Estimates, from a fitted model

Table. ML-estimated phonon thermal conductivity [W/(m K)].
CsMnP0.97N0.03: 2.5
YTaGa: 5.5
Ta0.85CoSb0.92Sn0.08: 2.7
SiSbS3: 2.0
MnCo1.67Rh0.08P: 6.2
VCoSn (F-43m, no. 216): 11
Cu0.9Ag0.1InTe2: 3.0
PbBi0.3Sb1.7Te4: 0.68
Al0.02Ir1.98Eu: 5.2
RbTbHo4S8: 2.4
As2CsS8Tl5: 0.40
Nb0.8256Ti0.0344CoSb: 4.1
Hf3Ru (P42/mnm, no. 136): 3.9
RuGe0.4Sb2Te0.6 (Im-3, no. 204): 1.7
RuSn2Se: 2.2
Cd0.92Fe1.6Cr2.4O12.04: 2.3
TiFeSb6 (Im-3, no. 204): 2.1
Tl2ZnCdSnTe5: 0.37
Ta0.648I0.162CoSb: 2.7
AgCdInSe3: 0.8
Cd1.06Cu1.85Sn1.02S3.8665O0.2035: 3.3
Tl2S15Pt (Cc, no. 9): 1.2
LaAgGeO4 (Imma): 2.0
Ag2Ga0.1Si0.9Se3: 0.25
NbFeSn: 6.1
Nb0.04Pb0.96S: 1.5
ZrZn2Bi2: 1.9
Hf2SnS5: 2.2
Ge2TeOs: 4.2
TiIrGe: 5.5
IrSiTm: 7.2
Ag3FeBi3Se7: 0.51